Machine-learning estimates, not calculations

the CsPbF<sub>3</sub> (100) [Pm-3m]/SrTe (100) [Fm-3m] interface was studied in ML-r2SCAN+rVV10, where its work of separation equals 0.7 J/m². Within ML-r2SCAN+rVV10, the BaTiO<sub>3</sub> (100) [P4mm]/AgLaOS (102) [P4/nmm] interface is found to have a work of separation of 1.6 J/m². Within ML-r2SCAN+rVV10, the VN (100) [Fm-3m]/AuSn<sub>4</sub> (110) [Ccce] interface is found to have a work of separation of 0.9 J/m². the BaMoO<sub>3</sub> (100) [Pm-3m]/ZnSe<sub>2</sub> (100) [Pa-3] interface was studied in ML-r2SCAN+rVV10 (remark: this method failed a lab check: work of separation), where its work of separation equals 1.1 J/m².